Estimates for ideal, clean interfaces

- Pnnm RuAs2(010) on I41/a CaZnF4(101): ML-r²SCAN+rVV10 work of separation 0.72 J m-2
- Fm-3m ZrN(100) on P4132 Nb3Al2C(100): ML-r²SCAN+rVV10 work of separation 3.22 J m-2
- KMgF3(110) (Pm-3m)/Ge(100) (Fd-3m): ML-r²SCAN+rVV10 work of separation 0.56 J m-2
- AlN(11-20) (P63mc)/ZrO2(11-1) (P21/c): ML-r²SCAN+rVV10 work of separation 1.7 J m-2
- Rh(001) deposited on MnP-type PtSi(210): ML-r²SCAN+rVV10 (remark: this method has passed no lab check, and failed one on pairs that react) work of separation 4.01 J m-2
- Ag2ZnSnS4(110) (I-42m)/CuCrO2(1-102) (R-3m): ML-r²SCAN+rVV10 work of separation 0.87 J m-2
- RbErS2(0001) (R-3m)/MoTe2(0001) (P63/mmc): ML-r²SCAN+rVV10 work of separation 0.23 J m-2
- HfB12(110) (Fm-3m)/ZnS(100) (F-43m): ML-r²SCAN+rVV10 (remark: this method failed a lab check: work of separation) work of separation 1.94 J m-2
- Fm-3m Pt(111) on Pa-3 PdAs2(111): ML-r²SCAN+rVV10 work of separation 3.34 J m-2
- C2/m Nb6C5(110) on R-3m NaN3(01-12): ML-r²SCAN+rVV10 (remark: this method failed a lab check: work of separation) work of separation 1.13 J m-2
- Li(110) deposited on Mo-ended rhombohedral MoB2-type MoB2(0001): ML-r²SCAN+rVV10 (remark: this method has passed no lab check, and failed one on pairs that react) work of separation 2.08 J m-2
- VH2(110) (Fm-3m)/FePt(101) (P4/mmm): ML-r²SCAN+rVV10 work of separation 3.16 J m-2
- WC(10-10) (P-6m2)/TiO2(100) (P42/mnm): ML-r²SCAN+rVV10 (remark: this method failed a lab check: work of separation) work of separation 0.77 J m-2
- PtCoO2(0001) (R-3m)/HfTe2(0001) (P-3m1): ML-r²SCAN+rVV10 work of separation 2.39 J m-2
- ZnAl2S4(111) (Fd-3m)/CdBr2(0001) (P63mc) [4H polytype]: ML-r²SCAN+rVV10 work of separation 0.5 J m-2
- Hf3Te2(001) (I4/mmm)/TaB(111) (Cmcm): ML-r²SCAN+rVV10 work of separation 1.11 J m-2